Learned estimates of DFT results for known or invented materials

formula & symmetry & system & theory & remark & result \\
\hline
FeAl3 & P4_2/mnm & (110) facet & ML-r2SCAN+rVV10 & - & surface energy γ 2.1 J/m2 \\
Fr4MnBr6 & I4/mmm & - & ML-r2SCAN+U+rVV10 & - & shear modulus 7 GPa \\
Ra3Al8Ga4O21 & P-1 & - & ML-HSE06 & - & electronic contribution to the dielectric constant 2.8 \\
a-Ge16Se39Te45 & - & - & ML-r2SCAN with HSE06's shift & a learned potential made the glass; this method failed a lab check & predicted Tauc gap 0.9 eV \\
Ti & P6_3/mmc & dilute Al dopant & ML-r2SCAN & - & solution energy referenced to the solute's elemental chemical potential -1.0 eV \\
a-Si14B27N38H21 (2.051 g/cc) & - & - & ML-r2SCAN+rVV10 & a learned potential made the glass & elastic modulus (E) 110 GPa \\
Sc2Se3 & Cc & selenium on the scandium site (SeSc) & ML-HSE06 & further charges may be stable & E(+/0) - E_VBM 0.5 eV \\
LaPt2 on ZnSe(001) & - & - & ML-r2SCAN with HSE06 band edges & this method failed a lab check & Φ_Bn 0.6 eV \\
Fm-3m terbium nitride (100)/Pnma lanthanum borate (101) junction & - & - & ML-r2SCAN+rVV10 with HSE06 band edges & 4f levels left out & valence band lineup (film measured from the substrate) 3.4 eV \\
PdHf2O6 & P21/c & - & ML-r2SCAN & without LO-TO splitting & ω_max(Γ) 753 1/cm \\
Mn3OF6 & P1 & (101) surface, from the bulk band edges & ML-r2SCAN+U & - & valence band maximum below the vacuum level 6.4 eV \\
CsCl3Se4 & Ibam & - & ML-r2SCAN & - & predicted bandgap energy 1.6 eV \\
Ba4Sb2SiTe3 & P2 & - & ML-r2SCAN & - & shear modulus 16 GPa \\
interface of InAlSb (6.25% In) with CdSeTe (12.5% Te) on a (001) GaSb substrate & - & - & ML-HSE06 + SOC & this method failed a lab check & conduction band lineup (second layer measured from the first layer) -1.2 eV \\
TaPd3 & P-6m2 & (0001) facet & ML-RPBE & - & adsorption energy of atomic hydrogen at the GGA-RPBE level -0.4 eV \\
CsAsS2 & R-3 & - & ML-HSE06 & - & E_f -0.7 eV atom⁻¹ \\
ScZrGa4 & Ama2 & (113) facet & ML-RPBE & - & adsorption energy of atomic hydrogen at the GGA-RPBE level -0.3 eV \\
a-Si0.8Y0.15Al0.05O1.382N0.345 & - & - & ML-r2SCAN & a learned potential made the glass & static relative permittivity 6.9 \\
Sr2TiO4 & P6_222 & - & ML-r2SCAN & - & predicted bandgap energy 3.3 eV \\
aluminum(111) bonded to strontium molybdate (001) (scheelite structure) & - & - & ML-r2SCAN+rVV10 & this method failed a lab check & work of separation 0.7 J/m2 \\
RuB2 on Si(001) & - & - & ML-r2SCAN & - & interfacial energy 1.2 J/m2 \\
YSi & Cmcm & neutral Si vacancy, Si-rich & ML-r2SCAN & - & defect formation energy 2.6 eV \\
Sr4Li8SiGe3O16 & Pccm & - & ML-r2SCAN & - & hole effective mass 5 mₑ \\
PaOs2 & Cmc2_1 & - & ML-r2SCAN & - & E_f -0.3 eV atom⁻¹ \\
barium(110) bonded to lanthanum scandate (100) (orthorhombic perovskite structure) & - & - & ML-r2SCAN+rVV10 with HSE06 band edges & - & Φ_Bn 1.3 eV \\
SiO2/HfO2 (amorphous, oxide dipole layer with Pm/Th = 75/25) & - & - & ML-r2SCAN & a learned potential made the glass; this method failed a lab check; the HfO2 is largely crystalline & threshold voltage shift -0.50 V \\
Mn4Ga3Si & R-3m & - & ML-r2SCAN & - & unscreened plasma frequency 4.0 eV \\
Bi2O2BrCl & Pmma & temperature: 300 & ML-r2SCAN+rVV10 & - & average lattice thermal conductivity κ_L at room temperature without isotope scattering (Boltzmann transport equation, r2SCAN) 3.0 W/mK \\
a-Si24S63Te13 & - & - & ML-r2SCAN & a learned potential made the glass & static relative permittivity 6.4 \\
amorphous 68WO3-32MgO (mol%) & - & - & ML-r2SCAN & a learned potential made the glass & static relative permittivity 10 \\
CaMg8GaAg6Au8 & F222 & - & ML-r2SCAN & - & unscreened plasma frequency 5.4 eV \\
single-layer tin diselenide contacted by tantalum disulfide & - & - & ML-r2SCAN+rVV10 with HSE06 band edges & this method failed a lab check & Φ_Bn 0.9 eV \\